Rough figures, taken from calculations and perturbed at random.

For the (+2/0) CTL above the VBM for Mg on Ga's site next to a vacancy of As in zinc-blende GaAs (F-43m), the approximate r²SCAN value is about -0.19 eV.
Entry for CuAu(101) on B-ended HfB2(0001) (aluminium diboride structure): approximate r2SCAN+rVV10 work of separation = 3.7 J/m².
If approximate r²SCAN is used for Bi in place of As or P at the interface of In0.5Al0.5As on InP(001) (0.72×10¹⁴ per cm²), the resulting E_seg (relative to bulk In0.5Al0.5As) is about -0.1 eV.
The approximate HSE06 + spin-orbit coupling value of the hole barrier from AlAs0.9375P0.0625 into In0.4375Ga0.5625P for AlAs1−xPx (x = 0.0625)/InxGa1−xP (x = 0.4375), pseudomorphic on GaAs(001) is about 0.10 eV.
Within approximate r2SCAN (VASP, relaxed), the electron SBH shift for the tin impurity occupying silicon site 9, surrounded by 8 Ti, in an amorphous Ti0.62Si0.38 contact layer on silicon (sample 2) comes to -0.03 eV.
For a system consisting of Sc on Al's site next to Ti on Al's site in wurtzite AlN (P63mc), the approximate PBE0 binding energy of the complex for (Sc_{Al}-Ti_{Al})⁺¹ formed from Sc_{Al}⁰ + Ti_{Al}⁺¹ (positive = bound) is -0.11 eV.
